Estimated by a model fitted to DFT

Formula	Functional	Remark	Work of separation W$_{sep}$ [J m⁻²]
orthorhombic HfTe$_{5}$ (010) on fluorite-type PrH$_{2}$ (111)	ML-predicted r²SCAN+rVV10	-	1.03
cubic YH$_{2}$ (110) on hexagonal LaGa$_{2}$ (10-11)	ML-predicted r²SCAN+rVV10	-	1.44
cubic SrMg (100) on orthorhombic AlTaO$_{4}$ (010)	ML-predicted r²SCAN+rVV10	this method failed a lab check: work of separation	1.25
P-6m2 TaN(11-20) on P42/mnm MoO2(100)	ML-predicted r²SCAN+rVV10	-	2.09